Estimated by a model fitted to DFT

fcc Cu(100) with a tetragonal Ta2Se(001) overlayer by surrogate r2SCAN+rVV10 → work of separation 1.1 J m⁻²
Pnma ZrGe(110) on P41212 MgAs4(101) by surrogate r2SCAN+rVV10 (remark: this method failed a lab check: work of separation) → work of separation 1.3 J m⁻²
rhombohedral HgIn(01-12) with a cubic TiN(100) overlayer by surrogate r2SCAN+rVV10 → work of separation 1.1 J m⁻²
tetragonal Nb3Si2(110) with a body-centered cubic W(100) overlayer by surrogate r2SCAN+rVV10 → work of separation 5.6 J m⁻²
simple cubic Po(100) with a full-Heusler Co2FeAl(100) overlayer by surrogate r2SCAN+rVV10 → work of separation 2.2 J m⁻²
P6/mmm AlB2(0001) on F-43m ZnS(110) by surrogate r2SCAN+rVV10 (remark: this method failed a lab check: work of separation) → work of separation 0.6 J m⁻²
B3 AlSb(110) with a tetragonal TaRu(101) overlayer by surrogate r2SCAN+rVV10 (remark: this method failed a lab check: work of separation) → work of separation 2.4 J m⁻²
V(110) on Y2Si2O7(110) (thortveitite structure) by surrogate r2SCAN+rVV10 (remark: this method failed a lab check: a work of adhesion's change between two substrates) → work of separation 1.6 J m⁻²
cubic antiperovskite K3OI(100) with a hexagonal Ru7B3(0001) overlayer by surrogate r2SCAN+rVV10 (remark: this method failed a lab check: work of separation) → work of separation 1.8 J m⁻²
body-centered cubic Mo(110) with an orthorhombic ScGe(111) overlayer by surrogate r2SCAN+rVV10 → work of separation 3.8 J m⁻²
CsCl-type TbMg(100) with a monoclinic TaSb2(10-1) overlayer by surrogate r2SCAN+rVV10 → work of separation 2.4 J m⁻²
spinel ZnRh2O4(110) with a hexagonal TaB2(10-11) overlayer by surrogate r2SCAN+rVV10 (remark: this method failed a lab check: work of separation) → work of separation 3.1 J m⁻²
trigonal La2O3(01-11) with a rhombohedral RbSmS2(11-20) overlayer by surrogate r2SCAN+rVV10 → work of separation 1 J m⁻²
cubic LiZn(100) with a body-centered tetragonal Pa(110) overlayer by surrogate r2SCAN+rVV10 → work of separation 2.7 J m⁻²
hexagonal Sc5Ge3(10-11) with a monoclinic TiO(001) overlayer by surrogate r2SCAN+rVV10 → work of separation 2.2 J m⁻²
orthorhombic Ag2BaSnSe4(001) with a cubic pyrochlore Ca2Ta2O7(100) overlayer by surrogate r2SCAN+rVV10 → work of separation 1.1 J m⁻²
Pm-3m TiIr3(100) on P63mc ZnO(10-10) by surrogate r2SCAN+rVV10 (remark: this method failed a lab check: work of separation) → work of separation 2.6 J m⁻²
Fm-3m Au(100) on I4/mcm Ta2B(211) by surrogate r2SCAN+rVV10 → work of separation 3.6 J m⁻²
orthorhombic VB(111) with a fcc Cu(111) overlayer by surrogate r2SCAN+rVV10 → work of separation 3.6 J m⁻²
Pm-3m LaPd3(110) on P21/c Ca3WO6(10-1) by surrogate r2SCAN+rVV10 (remark: this method failed a lab check: work of separation) → work of separation 1.9 J m⁻²
HfO2(011) [Pbca] with a loellingite FeAs2(010) overlayer by surrogate r2SCAN+rVV10 → work of separation 0.7 J m⁻²
body-centered cubic Ta(110) with a tetragonal TiAl(001) overlayer by surrogate r2SCAN+rVV10 → work of separation 5.1 J m⁻²
I4/m Nb21S8(100) on P3121 Se(10-10) by surrogate r2SCAN+rVV10 (remark: this method failed a lab check: work of separation) → work of separation 2.8 J m⁻²
Ni(001)/Ti-ended 211 MAX-type Ti2SnC(0001) by surrogate r2SCAN+rVV10 (remark: this method has passed no lab check, and failed one on pairs that react) → work of separation 5.2 J m⁻²
rhombohedral NaYS2(0001) with a hexagonal TaSi2(10-11) overlayer by surrogate r2SCAN+rVV10 (remark: this method failed a lab check: work of separation) → work of separation 0.5 J m⁻²
hexagonal TlInS2(0001) with a trigonal TiTe2(0001) overlayer by surrogate r2SCAN+rVV10 (remark: this method failed a lab check: work of separation) → work of separation 0.3 J m⁻²
orthorhombic YCuS2(001) with a tetragonal PdHg(110) overlayer by surrogate r2SCAN+rVV10 (remark: this method failed a lab check: work of separation) → work of separation 0.8 J m⁻²
tetragonal SnO2(110) with a cubic Tl2PtCl6(110) overlayer by surrogate r2SCAN+rVV10 → work of separation 0.5 J m⁻²
wolframite-type ZnWO4(110) with a cubic V3Si(111) overlayer by surrogate r2SCAN+rVV10 (remark: this method failed a lab check: work of separation) → work of separation 3.4 J m⁻²
orthorhombic Bi2SiO5(100) with a cubic AgCl(100) overlayer by surrogate r2SCAN+rVV10 → work of separation 0.7 J m⁻²
tetragonal TiAl3(001) with a tetragonal MoSi2(110) overlayer by surrogate r2SCAN+rVV10 → work of separation 3.9 J m⁻²
hexagonal InGaO3(11-20) with a cubic Fe(110) overlayer by surrogate r2SCAN+rVV10 (remark: this method failed a lab check: work of separation) → work of separation 2.1 J m⁻²